Surrogate-model predictions

Crystal, Theory, Interface separation energy [J/m2]
RbLaO2 (10-14) (R-3m) with a VFeSb (110) (F-43m) overlayer, ML-estimated r2SCAN+rVV10, 0.93